Rough figures, taken from calculations and perturbed at random.

For the complex binding energy for EF at the VBM (positive if bound) of a Zn–vacancy defect pair (Zn_{Ga}–Va_{Ga}) in wurtzite GaN (remark: Zn_Ga–v_Ga(+1) can rearrange into a lower defect; the host may rearrange around Zn_Ga–v_Ga(+1); Zn_Ga–v_Ga can rearrange into a lower defect), approximate DFT-HSE06 yields about 1.96 eV.
For the complex binding energy for Zn_{Ga}′ + Zn_{Ga}′ -> (Zn_{Ga}–Zn_{Ga})′′ (positive if bound) of Zn on Ga's site next to Zn on Ga's site in zinc-blende GaAs (F-43m), approximate DFT-HSE06 yields -0.61 eV.
Note that the approximate DFT-r2SCAN complex binding energy for Sr_{Hf}′′ + Va_{O}× -> (Sr_{Hf}–Va_{O})′′ (positive if bound) for Sr on Hf's site next to a vacancy of O in HfO2 (Pca21) is 0.79 eV.
As for Mg on Al's site next to N on O's site in rhombohedral LaAlO3 (R-3c), the complex binding energy for Mg_{Al}′ + N_{O}′ -> (Mg_{Al}–N_{O})′′ (positive if bound) with approximate DFT-r2SCAN comes out at -0.69 eV.
Property: complex binding energy for Ga_{Ge}′ + Ga_{Ge}′ -> (Ga_{Ge}–Ga_{Ge})′′ (positive if bound); system: a Ga–Ga defect pair (Ga_{Ge}–Ga_{Ge}) in rutile GeO₂ (No. 136); approximate DFT-r2SCAN value: about -0.42 eV.
As for an Al–N defect pair (Al_{Zn}–N_{Te}) in cubic ZnTe (No. 216), the complex binding energy for Al_{Zn}• + N_{Te}′ -> (Al_{Zn}–N_{Te})× (positive if bound) with approximate DFT-r2SCAN comes out at about 0.77 eV.
The approximate DFT-HSE06 functional places the complex binding energy for Sr_{Hf}′′ + Y_{Hf}′ -> (Sr_{Hf}–Y_{Hf})′′′ (positive if bound) for a Sr–Y defect pair (Sr_{Hf}–Y_{Hf}) in m-HfO₂ at 0.25 eV.
We consider a Zn–Zr defect pair (Zn_{Ga}–Zr_{Ga}) in beta-Ga₂O₃, for which the approximate DFT-HSE06 complex binding energy for Fermi level at the host's own trapped hole's level (positive if bound) is -0.41 eV.
The approximate PBE0 number for the complex binding energy for C_{Si}• + Oᵢ• -> (C_{Si}–Oᵢ)•• (positive if bound) of a C–O defect pair (C_{Si}–Oᵢ) in β-Si₃N₄ (No. 176) (remark: C_Si–O_i(+2) can rearrange into a lower defect; C_Si–O_i can rearrange into a lower defect; the host may rearrange around C_Si–O_i(+2)) is 1.14 eV.
The table lists the approximate DFT-HSE06 complex binding energy for Al_{Si}× + Fᵢ• -> (Al_{Si}–Fᵢ)• (positive if bound) for Al on Si's site next to interstitial F in α-quartz SiO2 (P3221) (remark: Al_Si–F_i can rearrange into a lower defect; F_i(+1) can rearrange into a lower defect; F_i can rearrange into a lower defect) as about 1.2 eV.
Approximate PBE0 puts the complex binding energy for Hᵢ′ + Hᵢ′ -> (Hᵢ–Hᵢ)′′ (positive if bound) for a H–H defect pair (Hᵢ–Hᵢ) in cubic Sc₂O₃ (No. 206) at -0.12 eV.
For Al on Si's site next to F on C's site in 4H-SiC (P63mc), the approximate DFT-HSE06 complex binding energy for EF at the VBM (positive if bound) is about 2.05 eV.
Property: complex binding energy for EF at the CBM (positive if bound); system: Pt on Si's site next to Te on Si's site in diamond cubic Si (Fd-3m); approximate DFT-HSE06 value: 1.02 eV.
The short answer is that the approximate DFT-HSE06 complex binding energy for EF at midgap (positive if bound) for a S–O defect pair (S_{Si}–Oᵢ) in c-Si is 0.63 eV.
System: an Al–Ti defect pair (Al_{Si}–Ti_{Si}) in β-Si₃N₄; functional: approximate DFT-HSE06; complex binding energy for EF at the CBM (positive if bound): about -1.34 eV.
This section concerns an In–Lu defect pair (In_{Hf}–Lu_{Hf}) in m-HfO₂, whose complex binding energy for EF at midgap (positive if bound) in approximate DFT-HSE06 is about -0.53 eV.
